Estimates, from a fitted model

# ML-estimated T_m [kelvin]; ML-estimated highest phonon frequency [cm⁻¹]; ML-estimated thermal conductivity [W/mK]; ML-estimated bulk modulus [GPa]
Bi2Pd2O7, 1307 650 3.80 155
NdB, 1708 640 17.9 71
CeSi3, 1719 380 18.0 93
Zr0.96Hf0.04Br3.23, 828 270 1.03 15.2
Cs3HoCl6, 1130 260 0.69 16.2
MgAsI5, 554 260 0.60 12.9
LiLaF4, 1183 450 4.14 77
IrI4 (#14), 685 190 1.26 18.0
V4As2O13, 1356 990 3.86 73
Ag3As, 915 160 20.9 86
Lu2NiF8, 1462 600 2.34 91
Cr0.015Pb0.985Te0.54S0.46, 1165 82 1.09 44.6
Pm2S3, 2032 310 2.05 84
Yb2C2O7, 1603 1500 3.99 112
Cu2AgCl3, 633 190 0.385 36.9
Bi2SrS4, 1189 290 0.80 38.1